# Approximate values from a learned model for possibly hypothetical materials (not calculations)

When TmCa3C6 in Cmmm is calculated with ML-HSE06 (remark: 4f levels left out), the predicted band-gap energy is 0.00 eV.
When SrPb5Se6 in C2/m is calculated with ML-HSE06+D3, the predicted band-gap energy is 1.18 eV.